Machine-learning estimates, not calculations

## cubic PtAl(110) with a L12 ScRh3(110) overlayer
ML-predicted r²SCAN+rVV10 results
work of separation per unit area: 3.85 J/m²

## Pm-3m ZrRh3(100) on Fm-3m Ag(111)
ML-predicted r²SCAN+rVV10 results
work of separation per unit area: 2.94 J/m²

## Pm-3m YbIn(110) on Pm-3m TaIr3(100)
ML-predicted r²SCAN+rVV10 results
work of separation per unit area: 3.85 J/m²

## tetragonal strontium orthotitanate (001) with a hexagonal zirconium(0001) overlayer
ML-predicted r²SCAN+rVV10 results
remark: this method failed a lab check: work of separation
work of separation per unit area: 1.78 J/m²

## cubic strontium oxide (100) with an orthorhombic diniobium carbide (100) overlayer
ML-predicted r²SCAN+rVV10 results
remark: this method failed a lab check: work of separation
work of separation per unit area: 1.28 J/m²

## hexagonal titanium(10-10) with a tetragonal tantalum phosphide (001) overlayer
ML-predicted r²SCAN+rVV10 results
work of separation per unit area: 5.01 J/m²

## tetragonal KGa3(112) with a cubic Ir3Ge7(100) overlayer
ML-predicted r²SCAN+rVV10 results
remark: this method failed a lab check: work of separation
work of separation per unit area: 2.02 J/m²

## Fddd RuGa2(010) on Fm-3m GeTe(111)
ML-predicted r²SCAN+rVV10 results
work of separation per unit area: 1.54 J/m²

## orthorhombic Pd3B(001) with a hexagonal molybdenum mononitride (10-11) overlayer
ML-predicted r²SCAN+rVV10 results
work of separation per unit area: 3.24 J/m²

## cubic rubidium hexachlorotellurate (100) with a hcp lutetium(0001) overlayer
ML-predicted r²SCAN+rVV10 results
remark: this method failed a lab check: work of separation
work of separation per unit area: 0.89 J/m²

## tetragonal zinc germanium arsenide (110) with a cubic SrTl(110) overlayer
ML-predicted r²SCAN+rVV10 results
remark: this method failed a lab check: work of separation
work of separation per unit area: 1.45 J/m²

## orthorhombic dinickel germanide (001) with a monoclinic Ta6S(001) overlayer
ML-predicted r²SCAN+rVV10 results
work of separation per unit area: 5.14 J/m²

## orthorhombic thallium iodide (001) with a bcc niobium(111) overlayer
ML-predicted r²SCAN+rVV10 results
remark: this method failed a lab check: work of separation
work of separation per unit area: 1.35 J/m²

## half-Heusler YNiSb(110) with a hexagonal Ru2B3(10-10) overlayer
ML-predicted r²SCAN+rVV10 results
remark: this method failed a lab check: work of separation
work of separation per unit area: 2.8 J/m²

## Cmcm HfSi2(010) on Cmcm La3TaO7(001)
ML-predicted r²SCAN+rVV10 results
remark: this method failed a lab check: work of separation
work of separation per unit area: 2.42 J/m²

## C15 MgCu2(110) with a cubic Sr3SnO(110) overlayer
ML-predicted r²SCAN+rVV10 results
work of separation per unit area: 1.58 J/m²

## δ-NbN(100) with a hcp erbium(10-11) overlayer
ML-predicted r²SCAN+rVV10 results
work of separation per unit area: 2.99 J/m²

## tetragonal Zr5Te4(110) with a β′-TaRu(101) overlayer
ML-predicted r²SCAN+rVV10 results
work of separation per unit area: 2.03 J/m²

## orthorhombic barium magnesium fluoride (010) with an orthorhombic silver sulfate (011) overlayer
ML-predicted r²SCAN+rVV10 results
work of separation per unit area: 0.71 J/m²

## cubic scandium trialuminide (100) with a fcc gold(110) overlayer
ML-predicted r²SCAN+rVV10 results
work of separation per unit area: 3.17 J/m²

## trigonal CaCd2As2(10-11) with a rock-salt terbium arsenide (100) overlayer
ML-predicted r²SCAN+rVV10 results
remark: this method failed a lab check: work of separation
work of separation per unit area: 0.78 J/m²

## P21212 Pd7Se4(010) on C2/m Nb2Se(001)
ML-predicted r²SCAN+rVV10 results
work of separation per unit area: 1.65 J/m²

## rhombohedral Ba2BiSbO6(10-14) with a half-Heusler ZrCoBi(110) overlayer
ML-predicted r²SCAN+rVV10 results
work of separation per unit area: 2.08 J/m²

## Fm-3m NdS(100) on Pm-3m RbCaF3(100)
ML-predicted r²SCAN+rVV10 results
remark: this method failed a lab check: work of separation
work of separation per unit area: 0.69 J/m²